{"compound": "AcOF", "space_group": "P4/nmm, #129", "system": "(001) facet, from the bulk band edges", "method": "ML-r2SCAN", "ionization potential [eV]": 6.1}
{"compound": "SrYAgS3", "space_group": "P21/m", "system": "(001) surface, from the bulk band edges", "method": "ML-r2SCAN+rVV10", "ionization potential [eV]": 5.1}
{"compound": "ThSF2", "space_group": "Pmmn", "system": "(100) surface, from the bulk band edges", "method": "ML-r2SCAN", "ionization potential [eV]": 6.4}
{"compound": "Sr3SnO", "space_group": "I4/mcm", "system": "(001) surface, from the bulk band edges", "method": "ML-HSE06", "ionization potential [eV]": 2.7}
{"compound": "Mo2GdSbO9", "space_group": "C2/c, #15", "system": "(010) facet, from the bulk band edges", "method": "ML-HSE06", "ionization potential [eV]": 8.1}
{"compound": "WScMgNaO6", "space_group": "P21, #4", "system": "(001) facet, from the bulk band edges", "method": "ML-r2SCAN", "ionization potential [eV]": 5.8}
{"compound": "ordered Cd0.75Zn0.25Te", "space_group": "P-43m, #215", "system": "(100) facet, from the bulk band edges", "method": "ML-r2SCAN+rVV10", "ionization potential [eV]": 5.3}
{"compound": "RhCd2F8", "space_group": "C2/m, #12", "system": "(20-1) facet, from the bulk band edges", "method": "ML-r2SCAN", "ionization potential [eV]": 8.2}
{"compound": "ZnMgAl2S5", "space_group": "Cmc21, #36", "system": "(010) facet, from the bulk band edges", "method": "ML-r2SCAN", "ionization potential [eV]": 6.8}
{"compound": "W2Zn3O9", "space_group": "P21/m, #11", "system": "(001) facet, from the bulk band edges", "method": "ML-r2SCAN", "ionization potential [eV]": 7.6}
{"compound": "MgGeN2", "space_group": "P-4m2, #115", "system": "(114) facet, from the bulk band edges", "method": "ML-HSE06", "ionization potential [eV]": 6.0}
{"compound": "RuS2", "space_group": "Pa-3", "system": "(110) surface, from the bulk band edges", "method": "ML-r2SCAN", "ionization potential [eV]": 5.6}